Within ML-r2SCAN+U, K3MgV2F9 in P-3m1 is found to have an E(VB) − E(VB−1) in the spin channel of the valence-band maximum of 0.001 eV.
Within ML-r²SCAN, TlCo(SO₄)₂ in R3̄ is found to have an E(VB) − E(VB−1) in the spin channel of the valence-band maximum of 0.028 eV.
Rb₂RaEuSb₂ in P4̄m2 was studied in ML-r2SCAN+rVV10, where its E(VB) − E(VB−1) in the spin channel of the valence-band maximum equals 0.000 eV.
Tl2PbCu(NO2)6 in Fmmm was studied in ML-r²SCAN, where its E(VB) − E(VB−1) in the spin channel of the valence-band maximum equals 0.804 eV.
Within ML-r2SCAN+U+rVV10, TiV₃Mo₆W₂O₃₆ in Cm is found to have an E(VB) − E(VB−1) in the spin channel of the valence-band maximum of 0.130 eV.
Within ML-r2SCAN+rVV10, NaCeBi₂Se₆ in P1 is found to have an E(VB) − E(VB−1) in the spin channel of the valence-band maximum of 0.273 eV.
Within ML-r2SCAN+U, RbNa₂UO₆ in Pm is found to have an E(VB) − E(VB−1) in the spin channel of the valence-band maximum of 0.098 eV.
PbUO₂F₂ in P4mm was studied in ML-r2SCAN+U, where its E(VB) − E(VB−1) in the spin channel of the valence-band maximum equals 0.241 eV.
Within ML-r2SCAN+U, Sr₃Cd₂Cu₂BiO₁₀ in P2₁/c is found to have an E(VB) − E(VB−1) in the spin channel of the valence-band maximum of 0.004 eV.
Within ML-r2SCAN+U, PrMoO₃ in Pnma is found to have an E(VB) − E(VB−1) in the spin channel of the valence-band maximum of 0.002 eV.
FeWO₄F in C2/c was studied in ML-r2SCAN+U, where its E(VB) − E(VB−1) in the spin channel of the valence-band maximum equals 0.010 eV.
Within ML-r²SCAN, EuCuTeO₆ in P3̄1c is found to have an E(VB) − E(VB−1) in the spin channel of the valence-band maximum of 0.001 eV.
Tl₂AgCrBr₆ in Fm3̄m was studied in ML-r2SCAN+U+rVV10, where its E(VB) − E(VB−1) in the spin channel of the valence-band maximum equals 0.021 eV.
Sr₆Ru(PN₂)₂N₃ in P2₁2₁2 was studied in ML-r²SCAN, where its E(VB) − E(VB−1) in the spin channel of the valence-band maximum equals 0.009 eV.
Within ML-r2SCAN+U, Ni₂AlAsO₆ in R3 is found to have an E(VB) − E(VB−1) in the spin channel of the valence-band maximum of 0.000 eV.
KTlFeCl₄ in I4̄ was studied in ML-r2SCAN+U+rVV10, where its E(VB) − E(VB−1) in the spin channel of the valence-band maximum equals 0.769 eV.